1. rhombohedral Er$_{2}$InAg$_{3}$ in R$\bar{3}$m: ML-r2SCAN shear modulus 35 GPa
2. chalcopyrite SnMgSb$_2$, Li$_{\mathrm{Mg}}$: ML-r2SCAN+rVV10 with HSE06 band edges (remark: further charges may be stable) (-/0) level relative to the valence band maximum 0.0 eV
3. In$_2$AuSc (101) in P4/mmm, tetragonal: ML-RPBE E$_{ad}$ of O using RPBE -1.4 eV
4. SnGeC (11$\bar{1}$) in C2/m, monoclinic: ML-RPBE E$_{ad}$ of N using RPBE 0.8 eV